{"compound": "Nb(110)/Ca-terminated orthorhombic perovskite-type CaZrO3(010)", "method": "ML-r²SCAN+rVV10", "remark": "this method failed a lab check", "work of separation W_sep [J/m²]": 1.5}